Learned estimates of DFT results for materials that may not exist (not calculations)

Compound & Method & Remark & Electron barrier [eV] \\
\hline
cubic TiN(100) on top of MoSi2-type OsAl$_{2}$(001) & ML-r2SCAN+rVV10 with HSE06 band edges & this method failed a lab check & 0.40 \\
cubic Mo$_{3}$Ge(100) on top of rhombohedral RbLaSe$_{2}$(10$\bar{1}$4), coincidence cell 2 & ML-r2SCAN+rVV10 with HSE06 band edges & this method failed a lab check & 0.65 \\